Estimated by a model fitted to DFT

Crystal  Space group  System  Theory  Result
w-AlN  -  Ge_Al-Cl_i complex  ML-estimated HSE06  binding energy for E_F pinned at the valence band's top -0.59 eV
monoclinic HfO2  P21/c  single P atom replacing O in the first coordination shell of an extra N atom between lattice sites  ML-estimated HSE06  fixed-charge binding energy (q = +4) 2.66 eV
β-gallium(III) oxide  -  Ca-for-Ga substitution paired with a vanadium interstitial defect  ML-hybrid DFT (HSE06)  pairing energy (positive means attraction) for (Ca$_{\mathrm{Ga}}$–vanadium$_{\mathrm{i}}$)$^{2+}$ from Ca$_{\mathrm{Ga}}^{-}$ + vanadium$_{\mathrm{i}}^{3+}$ 1.46 eV
diamond-cubic Ge  Fd-3m  As_Ge-Na_i complex  ML-HSE06  binding energy of the 0 complex 0.11 eV
h-BN  P63/mmc  Si_B substitutional defect immediately neighbouring In on the B sublattice  surrogate HSE06  energy lowering upon pairing, In_B(0) + Si_B(-1) → In_B–Si_B(-1) 1.12 eV
hexagonal La2O3  -  W occupying one La site next to a single C atom replacing La  ML-HSE06  charge-neutral pair binding energy 2.49 eV
diamond cubic Si  -  zinc in place of one silicon atom beside a palladium atom occupying a silicon site  surrogate HSE06  equilibrium binding energy at the valence band's top 1.55 eV
zinc-blende InP  -  O interstitial and one C atom in place of a host P atom on neighbouring sites  surrogate HSE06  neutral binding energy 0.44 eV
monoclinic ZrO2  P21/c  1NN complex of Cd substituting for Zr with the Ca_Zr substitutional defect  ML-predicted HSE06  energy gain upon Ca_Zr(0) + Cd_Zr(-1) → Ca_Zr–Cd_Zr(-1) 1 eV
ceria (CeO2)  Fm-3m  vacant O site as a nearest neighbour of substitutional Na on the Ce site  ML-predicted HSE06  binding energy for all-neutral constituents 4.78 eV
4H-SiC  -  Cr at an interstitial site directly beside an extra Co atom between lattice sites  estimated HSE06  binding energy, neutral complex from neutral partners 1.21 eV
zinc-blende ZnS  -  one Mg atom in place of a host Zn atom and substitutional Ag on the Zn site side by side  ML-predicted HSE06  defect-pair binding energy for Ag_Zn(0) + Mg_Zn(0) → Ag_Zn–Mg_Zn(0) 0.1 eV
wurtzite ZnO  -  complex of an Ag_Zn substitution and substitutional Re on the Zn sublattice  ML-HSE06  fixed-charge binding energy for Ag_Zn(-1) + Re_Zn(+2) → Ag_Zn–Re_Zn(+1) 1.09 eV
wurtzite GaN  P63mc  Lu on Ga's site next to interstitial vanadium (V, which isn't a vacancy)  estimated DFT-HSE06  binding energy (positive if they attract) (Fermi level at the conduction band's bottom) 0.42 eV
cuprite (Cu2O)  -  C substituting for O and Na occupying one Cu site side by side  ML-HSE06  energy lowering upon pairing, C_O(-1) + Na_Cu(0) → C_O–Na_Cu(-1) -0.2 eV
beta-Si3N4  P63/m  Ca_Si-V_Si pair  estimated HSE06  energy lowering upon pairing, Ca_Si(+1) + v_Si(0) → Ca_Si–v_Si(+1) 3.4 eV
rhombohedral LaAlO3  -  Be substituting for La and the Zr_Al substitutional defect side by side  ML-estimated HSE06  equilibrium binding energy at the valence band's top 0.23 eV
α-Al2O3  -  substitutional Sc on the Al site next to the Al vacancy  ML-estimated HSE06  binding energy of the complex formed via Sc_Al(0) + v_Al(-3) → Sc_Al–v_Al(-3) 0.45 eV
bulk 2H-WSe2  -  Si in place of one W atom paired with a Cl atom at an interstitial site  ML-predicted HSE06  defect-pair binding energy for Si_W(-2) + Cl_i(+1) → Si_W–Cl_i(-1) 1.59 eV
C  Fd-3m  S substituting for C immediately neighbouring Fe at an interstitial site  ML-estimated HSE06  binding energy in the neutral charge state 2.54 eV
bixbyite In2O3  Ia-3  1NN complex of the Na interstitial with substitutional Be on the In site  ML-predicted HSE06  binding energy of the neutral pair 2.42 eV
zinc-blende AlAs  F-43m  Cd on Al's site next to Ti on Al's site  ML-estimated HSE06  neutral complex dissociation energy 1.44 eV
zinc-blende GaAs  -  complex of K substituting for Ga and Si at an As site  ML-HSE06  association energy for K_Ga(-2) + Si_As(-1) → K_Ga–Si_As(-3) -0.92 eV
HfSiO4  I41/amd  Mo at a site normally held by Hf directly beside substitutional Zr on the Si site  ML-estimated HSE06  binding energy (positive if they attract) (Mo_Hf(-2) + Zr_Si(0) → Mo_Hf–Zr_Si(-2)) 0.71 eV
InGaZnO4  P2/m  Nb_Ga-O_i complex, an ordered alloy  ML-HSE06  binding energy evaluated at the conduction band's bottom 2.28 eV
HfZrO4  Pc  nearest-neighbor pair of Zn replacing a Zr atom and As on the Zr site, an ordered alloy  ML-predicted HSE06  binding energy with the Fermi level at the conduction band's bottom -0.48 eV
zinc-blende GaP  -  Be-on-Ga substitution with the O-on-P substitution as its nearest neighbour  ML-estimated HSE06  neutral binding energy 2.29 eV
zinc-blende BAs  -  one Cl atom in place of a host As atom immediately neighbouring W on the B sublattice  ML-estimated HSE06  binding energy (positive if they attract) (Cl_As(+1) + W_B(+1) → Cl_As–W_B(+2)) 0.58 eV
cubic Y2O3  Ia-3  Ag_Y substitution paired with a Cu atom at an interstitial site  ML-estimated HSE06  binding energy (positive if they attract) (between neutral defects) 6.06 eV